Surrogate-model predictions

Within ML-estimated r2SCAN+rVV10, the NbGa3(101) (I4/mmm)/Cu(100) (Fm-3m) interface is found to have an interface separation energy of 3 J/m².
Within ML-estimated r2SCAN+rVV10, Pm-3n Nb3Sn(110) on Pm-3m TiRu(110) is found to have an interface separation energy of 4.8 J/m².